Output of a DFT surrogate for possibly hypothetical materials (not first-principles results)

## Nb6Pd2Rh (space group No. 10)
ML-DFT-r2SCAN results
estimated band gap: 0.0 eV

## V9Ir8AuGa2Y7 (space group No. 119)
ML-DFT-r2SCAN results
estimated band gap: 0.0 eV

## BaCa5Te6 (space group No. 12)
ML-r2SCAN+rVV10 results
estimated band gap: 1.9 eV

## Ba2VO4 (space group No. 74)
ML-DFT-r2SCAN results
estimated band gap: 0.5 eV